None of the values below was calculated or measured; each is a machine-learned estimate of what the named method would yield. Some random noise has been added.

If ML-r2SCAN+rVV10 is used for Ni(111) bonded to spinel-type MgGa2O4(001) with B at a coverage of 1/4 ML in between (remark: this method failed a lab check: a work of adhesion's change between two substrates), the resulting work of adhesion (energy per area to part the interface into relaxed surfaces, leaving the impurity where the energy is lower) is 2.0 J/m².
For the segregation energy per dopant atom of one C atom in place of a host Si atom placed at the Hf5Ge3-on-SiGe(001) interface (remark: an idealized interface), ML-r2SCAN yields about -1.9 eV.
Result for substitutional Zn on the Si site directly beside Ta on a host lattice site in Si (Fd-3m), ML-HSE06 level, neutral complex binding energy: 1.6 eV.
The ML-HSE06 result for the neutral-pair binding energy (positive when the pair is more stable than its separate neutral parts) of one Pt atom in an interstitial position and a single Ti atom replacing In in adjacent positions in the InGaZnO4 (P2/m) lattice is about 0.49 eV.
Property: segregation energy (best interface site versus semiconductor bulk, negative values favour pile-up); system: a single N atom replacing Si at the Si(111) face beneath a layer of TiNi3 (remark: an idealized interface); ML-r2SCAN value: -2.74 eV.
Based on ML-HSE06, the pairing energy (isolated neutral defects minus neutral pair, positive if bound) for the first-neighbour pair formed by Y occupying one Si site and a single Na atom replacing Si in hafnon, HfSiO4 is estimated at 0.81 eV.
Within the ML-r2SCAN+rVV10 approximation, the work of separation (relaxed separated slabs minus the joined interface, per unit area, with the impurity on its preferred side) for an overlayer of Au(111) on Sr-ended orthorhombic perovskite-type SrHfO3(101) with F at 7.5 atoms per nm² at the buried interface (remark: this method failed a lab check: a work of adhesion's change between two substrates) takes the value 0.78 J/m2.
According to ML-HSE06, the binding energy (drop in energy from two distant neutral defects to one neutral pair) for the Ag interstitial and an interstitial Mn atom on neighbouring sites in quartz-type GeO2 equals -0.13 eV.
Property: pair binding strength (energy by which the neutral pair lies below its separate neutral constituents); system: the C-on-Si substitution with one Ag atom in an interstitial position as its nearest neighbour in SiGe, ordered as zinc blende (the real alloy is random); ML-HSE06 value: about 0.16 eV.
System: a single P atom replacing Se in the first coordination shell of a single F interstitial in bulk 2H-WSe2; functional: ML-HSE06; pair binding strength (energy by which the neutral pair lies below its separate neutral constituents): about 2.1 eV.
Note on a single Al atom replacing Si placed at the Ca-on-Si(111) interface (remark: an idealized interface): dopant segregation energy (positive if the dopant prefers the semiconductor interior to every interface site) with ML-r2SCAN is about -0.70 eV.
Applied to an overlayer of Mo(110) on Si-ended CoSi(111) (FeSi structure) with 3.0 atoms of F per square nanometre at the buried interface (remark: this method has passed no lab check, and failed one on pairs that react), ML-r2SCAN+rVV10 gives the interfacial work of separation (both surfaces relaxed, impurity retained by the one that binds it more strongly) as 3.22 J/m².
This section concerns a layer of Ni(111) on a substrate of LiTaO3(11-20) (lithium niobate structure) with C at a dose of 1.1e15 cm^-2 sandwiched between them (remark: not checked against measurements), whose relaxed work of separation (impurity left on the energetically preferred surface) in ML-r2SCAN is 0.3 J/m2.
